Neural-network predictions (not simulated directly)

NaAlGa6Hg2Te4Se9 (space group Pc) was studied in ML-HSE06, where its predicted band gap equals 2.01 eV.

Ni2Ag3Ge (space group Cmmm) was studied in ML-HSE06, where its predicted band gap equals 0.00 eV.

VGa2Tc4Sb (space group R-3) was studied in ML-HSE06, where its predicted band gap equals 0.00 eV.

Within ML-HSE06, CsYZnSe3 (space group Cmcm) is found to have a predicted band gap of 3.09 eV.

LiBaLuS3 (space group Cmcm) was studied in ML-HSE06+D3, where its predicted band gap equals 2.77 eV.

Ba4GaO (space group P21/m) was studied in ML-HSE06, where its predicted band gap equals 0.00 eV.

Mg2SiSe4 (space group I-42m) was studied in ML-DD-r²SCANH with spin-orbit coupling, where its predicted band gap equals 4.46 eV.

Ti2O3F2 (space group Immm) was studied in ML-HSE06, where its predicted band gap equals 3.95 eV.

Within ML-HSE06, K3Y5Al10Se18 (space group R3) is found to have a predicted band gap of 1.77 eV.

Within ML-HSE06, Cs2Rb4SrI8 (space group R-3) is found to have a predicted band gap of 4.90 eV.

Within ML-HSE06, Ca2Nd2CdSb10 (space group P-4m2) (remark: 4f levels left out) is found to have a predicted band gap of 0.00 eV.

Ge3OS2 (space group P3m1) was studied in ML-HSE06, where its predicted band gap equals 1.27 eV.